formula & theory & remark & work of separation [J/m2] \\
\hline
cubic InP (110)/rhombohedral B$_{6}$P (10$\bar{1}$1) interface & ML-r2SCAN+rVV10 & this method failed a lab check & 2.3 \\
cubic Li (100)/orthorhombic Si$_{2}$N$_{2}$O (110) interface & ML-r2SCAN+rVV10 & this method failed a lab check & 2.4 \\
P-421m BaTe3(001) on I-42d AgAlS2(101) & ML-r2SCAN+rVV10 & this method failed a lab check & 0.5 \\
cubic Ag (111)/rhombohedral NiS (11$\bar{2}$0) interface & ML-r2SCAN+rVV10 & this method failed a lab check & 1.5 \\
trigonal PtTe$_{2}$ (0001)/orthorhombic Ni$_{2}$Ge (100) interface & ML-r2SCAN+rVV10 & this method failed a lab check & 1.6 \\
Fm-3m Pt(111) on Pnna BiNbO4(010) & ML-r2SCAN+rVV10 & this method failed a lab check & 0.8 \\
monoclinic NdNbO$_{4}$ (22$\bar{1}$)/cubic ZnAl$_{2}$S$_{4}$ (110) interface & ML-r2SCAN+rVV10 & this method failed a lab check & 1.0 \\
I4/mmm Sr2TiO4(001) on P-4m2 AlGaP2(100) [zincblende (110)] & ML-r2SCAN+rVV10 & this method failed a lab check & 1.1 \\
cubic Si (111)/hexagonal Hf$_{2}$S (0001) interface & ML-r2SCAN+rVV10 & this method failed a lab check & 3.8 \\
P63mc PbI2(0001) [4H polytype] on Fd-3m C(111) & ML-r2SCAN+rVV10 & this method failed a lab check & 0.6 \\
tetragonal Sn (110)/cubic GaAs (110) interface & ML-r2SCAN+rVV10 & this method failed a lab check & 0.9 \\
R-3m TlSbTe2(10-14) on Fm-3m MgO(100) & ML-r2SCAN+rVV10 & this method failed a lab check & 0.4 \\
tetragonal La$_{2}$BiO$_{2}$ (101)/monoclinic CuAl (11$\bar{2}$) interface & ML-r2SCAN+rVV10 & this method failed a lab check & 1.5 \\
orthorhombic CaAg (111)/monoclinic Ga$_{2}$O$_{3}$ (100) interface & ML-r2SCAN+rVV10 & this method failed a lab check & 1.3 \\
orthorhombic Zn$_{2}$SnO$_{4}$ (010) [spinel (110)]/tetragonal CuAlS$_{2}$ (110) interface & ML-r2SCAN+rVV10 & this method failed a lab check & 1.8 \\
Pm-3m FeNi3(111) on R-3m Y2C(0001) & ML-r2SCAN+rVV10 & this method failed a lab check & 3.4 \\
cubic PdAs$_{2}$ (100)/cubic HfIr$_{3}$ (111) interface & ML-r2SCAN+rVV10 & this method failed a lab check & 3.1 \\
Pm-3n V3Sn(110) on Pm-3n Nb3Ge(111) & ML-r2SCAN+rVV10 & this method failed a lab check & 5.2 \\
R-3m Bi(0001) on Fd-3m ZnRh2O4(111) & ML-r2SCAN+rVV10 & this method failed a lab check & 1.7 \\
orthorhombic Cu$_{2}$SnTe$_{3}$ (010)/rhombohedral MgB$_{9}$N (10$\bar{1}$1) interface & ML-r2SCAN+rVV10 & this method failed a lab check & 1.5 \\
orthorhombic SrCaSn (100)/cubic LuMg (110) interface & ML-r2SCAN+rVV10 & this method failed a lab check & 1.2 \\
tetragonal CuAlSe$_{2}$ (110)/tetragonal YSi$_{2}$ (101) interface, lattice match 4 & ML-r2SCAN+rVV10 & this method failed a lab check & 1.1 \\
orthorhombic Ag$_{3}$Sn (100)/orthorhombic GeS (100) interface & ML-r2SCAN+rVV10 & this method failed a lab check & 0.6 \\
I4/mmm Mn3Ga(001) on Pbam PbZrO3(100) & ML-r2SCAN+rVV10 & this method failed a lab check & 1.2 \\